Rough figures, taken from calculations and perturbed at random

Within approximate HSE06, the Be–Be complex (Be_Si–Be_Si) in 4H-SiC (remark: Be_Si–Be_Si can rearrange into a lower defect) is found to have a binding energy of the complex for Be_Si′ + Be_Si^× ⇌ (Be_Si–Be_Si)′ (energy released on pairing) of 0.62 eV. The Se–In complex (Se_Si–In_Si) in diamond cubic Si (Fd-3m, #227) was studied in approximate HSE06, where its binding energy of the complex for In_Si′ + Se_Si^• ⇌ (In_Si–Se_Si)^× (energy released on pairing) equals 0.71 eV. The O–Zr complex (O_i–Zr_Hf) in monoclinic HfO2 was studied in approximate HSE06, where its binding energy of the complex for Zr_Hf^× + O_i′′ ⇌ (Zr_Hf–O_i)′′ (energy released on pairing) equals -0.23 eV. Mg on Al's site next to Mg on Al's site in θ-Al2O3 (C2/m) was studied in approximate HSE06, where its binding energy of the complex for Fermi energy at mid-gap (energy released on pairing) equals -0.57 eV. The Mg–Ge complex (Mg_Al–Ge_Al) in wurtzite AlN was studied in approximate HSE06, where its binding energy of the complex for neutral defects (energy released on pairing) equals 4.86 eV.